Compound; Space group; System; Theory; Remark; Result
LaNi₃Ir₂; P6/mmm; -; ML-r2SCAN; -; αV/3 at 300 K 9.6 ppm/°C
ordered Mg₀.₁₂₅Cd₀.₈₇₅Te; F4̄3m; N_Te defect; ML-HSE06; further charges may be stable; (-1/0) acceptor level above the valence band 0.08 eV
monolayer antimonene on a Ga(010) electrode; -; -; ML-r²SCAN+rVV10; -; unrelaxed work of adhesion 0.97 J/m²
monolayer GaTe on NiSi2(111); -; -; ML-r²SCAN+rVV10 with HSE06 band edges; this method failed a lab check; n-type Schottky barrier height 0.91 eV
Tm₅Te₇; C2/m; -; ML-r2SCAN; 4f levels left out; estimated energy gap 0.00 eV
Ca₂ZrPd₉; P4/mmm; -; ML-r2SCAN; -; ωp 3.88 eV
YH₂(110) on c-BN(110); -; -; ML-r²SCAN+rVV10 with HSE06 band edges; this method failed a lab check; n-type Schottky barrier height 2.02 eV
MgBeS₂; I4̄2d; P_S defect, under the most favorable growth conditions for the defect; ML-r²SCAN with HSE06 band edges; further charges may be stable; defect formation energy E^f for a mid-gap Fermi level 1.40 eV
Sr4AlSn5O16; Cm; (021) surface, from the bulk band edges; ML-HSE06; -; ionization potential 6.70 eV
KAg3Sn4Ge3Hf3As12; R3; temperature: 300; ML-r²SCAN+rVV10; -; isotropic average of the lattice thermal conductivity tensor at 300 K without isotopic disorder (phonon Boltzmann equation, r2SCAN meta-GGA) 1.06 W m-1 K-1
Ba₃Al₂Ge₄; C2/m; -; ML-r2SCAN; -; B0 45.6 GPa
Bi₂Ge₂O₇; Fd3̄m; -; ML-HSE06; without LO-TO splitting; maximum zone-center phonon frequency (no LO-TO splitting) 747 cm^-1
MgCdSi₂P₄; I4̄; Ge_P defect; ML-DD-RSH-CAM; further charges may be stable; (-1/0) acceptor level above the valence band 1.10 eV
TaPt₅; C2/m; -; ML-r2SCAN; -; resistivity ρ at 300 K 26.6 uOhm cm
R32 Ni3S2(01-12) on Pnnm FeP2(001), fit 3; -; -; ML-r²SCAN+rVV10 with HSE06 band edges; this method failed a lab check; n-type Schottky barrier height 0.78 eV
amorphous Si₄₆Te₃₂Se₁₈As₄; -; -; an ML model of a learned potential; -; density 3.79 g/cc
CdGaSbTe; Pca2₁; (301) slab; ML-r²SCAN+rVV10; -; ionization potential 5.08 eV
Ba₇Nb₆S₂₁; P6₃mc; -; ML-r2SCAN; -; estimated energy gap 0.33 eV
GdYInAlO₆; P1̄; -; ML-HSE06; -; ε(0) 19.9
Sc5W2S3N7; P321; -; ML-r2SCAN; -; hole effective mass 1.13 m₀
RbOs(CN)₃; Fm3̄m; -; ML-r2SCAN; -; r2SCAN high-frequency relative permittivity 4.04
Ca3Zn4Si4; Immm; -; ML-r2SCAN; -; ωp 2.98 eV
Hf(0001)/scheelite-type SrMoO₄(001); -; -; ML-r²SCAN+rVV10; this method failed a lab check; reversible work per unit area to separate the interface into two free surfaces 2.55 J/m²
P₄S₁₀; P1̄; -; ML-r2SCAN; -; B0 8.0 GPa